These calculated values have been blurred a little, so none is exact.

For the Ga–Sn complex (GaGe–SnGe) in diamond-cubic Ge, the binding energy (positive if they attract) (Ga_Ge(-1) + Sn_Ge(0) → Ga_Ge–Sn_Ge(-1)) expected from approximate HSE06 is about 0.1 eV.
The approximate PBE0 functional places the binding energy (positive if they attract) (Sc_Hf(-1) + Si_Hf(-2) → Sc_Hf–Si_Hf(-3)) for Sc on Hf's site next to Si on Hf's site in HfZrO4 (Pc, an ordered alloy) (remark: some electrons of Sc_Hf–Si_Hf(-3) may be the host's own; some electrons of Si_Hf(-2) may be the host's own) at -0.49 eV.
Approximate HSE06 predicts the binding energy (positive if they attract) (v_O(0) + v_Si(-3) → v_O–v_Si(-3)) for the vacancy–vacancy complex (VO–VSi) in sinoite (Si2N2O) (remark: v_O–v_Si(-3) may not be converged; v_Si(-3) may not be converged; v_Si can rearrange into a lower defect) to be 2.18 eV.
Here the binding energy (positive if they attract) (C_N(+3) + Zr_Al(+1) → C_N–Zr_Al(+4)) for the C–Zr complex (CN–ZrAl) in wurtzite AlN (P6_3mc) (remark: C_N–Zr_Al(+4) may not be converged) is given by approximate PBE0 as about -0.66 eV.
Note that the approximate PBE0 binding energy (positive if they attract) (C_O(+3) + Zr_Al(+1) → C_O–Zr_Al(+4)) for C on O's site next to Zr on Al's site in alpha-Al2O3 (R-3c) (remark: C_O–Zr_Al(+4) may not be converged; the host may rearrange around C_O–Zr_Al(+4)) is -1.39 eV.
Density functional theory with approximate HSE06 puts the binding energy (positive if they attract) (Al_La(0) + O_i(0) → Al_La–O_i(0)) for the Al–O complex (Al(La)–O(i)) in hexagonal La2O3 at 0.2 eV.
Result for the N–vacancy complex (NO–VO) in ordered Hf0.5Zr0.5O2 (Pc, compositionally ordered alloy) (remark: the host may rearrange around N_O–v_O(+7); N_O–v_O(+7) may not be converged; the host may rearrange around N_O(+5); N_O(+5) may not be converged; a level of N_O–v_O may be missing), approximate r2SCAN level, binding energy (positive if they attract) (N_O(+5) + v_O(+2) → N_O–v_O(+7)): about -0.77 eV.
For Si on Hf's site next to Si on Hf's site in HfSiO4 (I41/amd), approximate PBE0 gives the binding energy (positive if they attract) (Si_Hf(0) + Si_Hf(+1) → Si_Hf–Si_Hf(+1)) as about 1.28 eV.
As for Ge on Ga's site next to Ge on Ga's site in β-Ga2O3 (C2/m), the binding energy (positive if they attract) (Fermi level at mid-gap) with approximate HSE06 comes out at -0.46 eV.
The binding energy (positive if they attract) (Cl_S(+1) + W_Mo(0) → Cl_S–W_Mo(+1)) for the Cl–W complex (ClS–WMo) in 2H-MoS2 (P6_3/mmc), according to approximate r2SCAN, is about -0.17 eV.
For reference, the approximate r2SCAN binding energy (positive if they attract) (Ti_In(+1) + v_In(0) → Ti_In–v_In(+1)) for the Ti–vacancy complex (TiIn–VIn) in bixbyite In2O3 (remark: the host may rearrange around Ti_In–v_In(+1)) is 0.47 eV.
The binding energy (positive if they attract) (Fermi level at mid-gap) obtained with approximate HSE06 for the Al–Li complex (AlZn–LiZn) in InGaZnO4 (P2/m, compositionally ordered alloy) is 0.06 eV.
